Machine-learning estimates, not calculations

4H-SiC, nearest-neighbour pair of a single O interstitial and one Cu atom in an interstitial position by ML-HSE06 -> energy lowering upon pairing, Cu_i(+1) + O_i(-2) → Cu_i–O_i(-1) 1.55 eV
germanium, complex of one S atom in place of a host Ge atom and an extra Cu atom between lattice sites at nearest-neighbour separation by ML-predicted HSE06 -> pair binding energy for a Fermi level at the conduction band's bottom 0.79 eV
anatase TiO2 in I41/amd, interstitial K atom adjacent to an empty Ti lattice site by ML-HSE06 -> binding energy (Fermi level at mid-gap) 1.12 eV
bulk 2H-WS2, interstitial Mn with As occupying one S site as its nearest neighbour by surrogate HSE06 -> defect-pair binding energy for As_S(-1) + Mn_i(+1) → As_S–Mn_i(0) 0.81 eV
β-Ga2O3, In substituting for Ga as a nearest neighbour of the Zn-on-Ga substitution by ML-predicted HSE06 -> binding energy for all-neutral constituents 0.03 eV
2H-WSe2, Na on W's site next to a vacancy of W by ML-estimated HSE06 -> binding energy of the pair in charge state +1 2.57 eV
wurtzite AlN in P63mc, Sb_Al-H_i complex by ML-estimated HSE06 -> fixed-charge binding energy for Sb_Al(+1) + H_i(-1) → Sb_Al–H_i(0) 1.37 eV
orthorhombic Si2N2O, Al on Si's site next to Se on O's site by ML-predicted HSE06 -> E_B (neutral) 1.46 eV
α-quartz SiO2, P on the Si site next to a Zn atom occupying a Si site by ML-HSE06 -> energy lowering upon pairing, P_Si(+1) + Zn_Si(-1) → P_Si–Zn_Si(0) 1.63 eV
HfO2 in Pca21, 1NN complex of the Hf interstitial with the O vacancy by ML-HSE06 -> binding energy (attraction positive) for v_O(0) + Hf_i(-1) → v_O–Hf_i(-1) 1.84 eV
hexagonal La2O3, B_La-F_O complex by estimated HSE06 -> energy gain upon B_La(-2) + F_O(-1) → B_La–F_O(-3) 0.92 eV
zinc-blende ZnSe, substitutional Cu on the Zn site as a nearest neighbour of substitutional As on the Se site by ML-predicted HSE06 -> equilibrium binding energy at mid-gap -0.31 eV
wurtzite GaN, interstitial Co directly beside the S_N substitutional defect by ML-predicted HSE06 -> binding energy associated with S_N(+1) + Co_i(+2) → S_N–Co_i(+3) -1.28 eV
diamond cubic Si, one Ag atom in place of a host Si atom directly beside a single Sb atom replacing Si by ML-estimated HSE06 -> binding energy at E_F = the conduction band's bottom 1.09 eV
tetragonal SnO, nearest-neighbor pair of a K atom occupying a Sn site and a Be_Sn substitution by estimated HSE06 -> charge-conserving binding energy for Be_Sn(0) + K_Sn(-1) → Be_Sn–K_Sn(-1) 0.65 eV
theta-Al2O3, O substituting for Al directly beside an empty Al lattice site by ML-HSE06 -> binding energy (positive if they attract) (Fermi level at the valence band's top) 0.04 eV